Output of a DFT surrogate:

(0 3 1) Ga<sub>3</sub>BO<sub>6</sub> surface (space group Pnma) by ML-r2SCAN meta-GGA => surface energy 1.34 J m⁻²
SrLaIn6 (space group P4/mmm), (100) surface by ML-r2SCAN meta-GGA => surface energy 0.69 J m⁻²
(0001) Sc<sub>8</sub>HfN<sub>6</sub> surface (space group R-3) by ML-r2SCAN meta-GGA => surface energy 1.63 J m⁻²
ZnBeS2 (space group R3m), (01-18) surface by ML-r²SCAN+rVV10 => surface energy 0.71 J m⁻²
(0 1 1) Ca<sub>5</sub>YMg<sub>6</sub> surface (space group Immm) by ML-r2SCAN meta-GGA => surface energy 0.72 J m⁻²
Na2MgSc2Po5 (space group P3m1), (11-20) surface by ML-r2SCAN meta-GGA => surface energy 0.40 J m⁻²
(1 3 0) Zr<sub>2</sub>Ru<sub>3</sub>Si<sub>5</sub> surface (space group Ibam) by ML-r2SCAN meta-GGA => surface energy 1.96 J m⁻²
(1 0 3) Nd<sub>2</sub>MnNiO<sub>6</sub> surface (space group P4<sub>2</sub>/mmc) by ML-r²SCAN+U => surface energy 1.51 J m⁻²